Estimated by a model fitted to DFT

Task: estimate the ML-estimated r2SCAN+rVV10 result for the SrAs (10-10) [P-62m]/CaCl₂ (100) [Pnnm] interface.
Answer: work of separation 0.79 J/m^2

Q: What does ML-estimated r2SCAN+rVV10 give for the Mo (110) [Im-3m]/PtCoO₂ (01-12) [R-3m] interface?
A: The work of separation is 3.99 J/m^2.

Task: estimate the ML-estimated r2SCAN+rVV10 result for I4/mmm TiAl3(101) on I4/mmm In(101).
Answer: work of separation 2.06 J/m^2

Q: What does ML-estimated r2SCAN+rVV10 give for P4/mmm CuAu(110) on I-42m Cu2CdGeSe4(001) (remark: this method failed a lab check: work of separation)?
A: The work of separation is 1.04 J/m^2.

Task: estimate the ML-estimated r2SCAN+rVV10 result for the Mo₂C (010) [Pbcn]/Ti₃AlC₂ (0001) [P6₃/mmc] interface.
Answer: work of separation 4.66 J/m^2

Q: What does ML-estimated r2SCAN+rVV10 give for the Rh (111) [Fm-3m]/BaTiO₃ (110) [P4mm] interface (remark: this method failed a lab check: work of separation)?
A: The work of separation is 1.36 J/m^2.

Task: estimate the ML-estimated r2SCAN+rVV10 result for Cmcm ScSi(010) on P63/mmc Ti2GaN(10-10).
Answer: work of separation 1.34 J/m^2

Task: estimate the ML-estimated r2SCAN+rVV10 result for the CrO₂ (100) [P4₂/mnm]/Mo₂GaC (0001) [P6₃/mmc] interface.
Answer: work of separation 3.37 J/m^2

Task: estimate the ML-estimated r2SCAN+rVV10 result for the C (0001) [P6₃/mmc]/YPt₃ (111) [Pm-3m] interface.
Answer: work of separation 0.69 J/m^2

Task: estimate the ML-estimated r2SCAN+rVV10 result for the Pd₄Se (001) [P-42₁c]/LuS (100) [Fm-3m] interface.
Answer: work of separation 3.3 J/m^2

Q: What does ML-estimated r2SCAN+rVV10 give for the ZnAl₂Te₄ (100) [I-4]/KAuO₂ (010) [Pmmm] interface?
A: The work of separation is 0.26 J/m^2.

Task: estimate the ML-estimated r2SCAN+rVV10 result for the Sc₂C (0001) [P-3m1]/In (001) [I4/mmm] interface.
Answer: work of separation 2.3 J/m^2

Q: What does ML-estimated r2SCAN+rVV10 give for Fm-3m Cu(100) on Pm-3m VIr3(100)?
A: The work of separation is 4.27 J/m^2.

Q: What does ML-estimated r2SCAN+rVV10 give for the LiF (100) [Fm-3m]/Ba₂CaWO₆ (110) [I4/m] interface?
A: The work of separation is 0.6 J/m^2.

Task: estimate the ML-estimated r2SCAN+rVV10 result for Ga(010) on RuSi(110) (caesium chloride structure) (remark: this method has passed no lab check, and failed one on pairs that react).
Answer: work of separation 2.4 J/m^2

Q: What does ML-estimated r2SCAN+rVV10 give for P63mc MgTe(10-10) on P-3m1 AgScSe2(10-12)?
A: The work of separation is 0.56 J/m^2.

Task: estimate the ML-estimated r2SCAN+rVV10 result for the Ca₂GeO₄ (100) [Pnma]/MgCN₂ (01-12) [R-3m] interface.
Answer: work of separation 0.88 J/m^2

Task: estimate the ML-estimated r2SCAN+rVV10 result for the C (0001) [P6₃/mmc]/GaSb (111)A [F-43m] interface (remark: this method failed a lab check: work of separation).
Answer: work of separation 0.27 J/m^2

Q: What does ML-estimated r2SCAN+rVV10 give for the MnAs (10-11) [P6₃/mmc]/V₃B₂ (100) [P4/mbm] interface?
A: The work of separation is 3.68 J/m^2.

Task: estimate the ML-estimated r2SCAN+rVV10 result for the TiSe (10-10) [P6₃/mmc]/HfRu (100) [Pm-3m] interface.
Answer: work of separation 2.78 J/m^2

Q: What does ML-estimated r2SCAN+rVV10 give for the Co₂B (101) [I4/mcm]/CuI (10-10) [P6₃mc] interface (remark: this method failed a lab check: work of separation)?
A: The work of separation is 1.61 J/m^2.

Task: estimate the ML-estimated r2SCAN+rVV10 result for Pm-3m NiAl(110) on F-43m GaAs(111)B (remark: this method failed a lab check: work of separation).
Answer: work of separation 1.46 J/m^2

Task: estimate the ML-estimated r2SCAN+rVV10 result for the Mg (0001) [P6₃/mmc]/Na₂S (110) [Fm-3m] interface (remark: this method failed a lab check: work of separation).
Answer: work of separation 0.53 J/m^2

Q: What does ML-estimated r2SCAN+rVV10 give for the ErMg (110) [Pm-3m]/BiOBr (001) [P4/nmm] interface (remark: this method failed a lab check: work of separation)?
A: The work of separation is 1.2 J/m^2.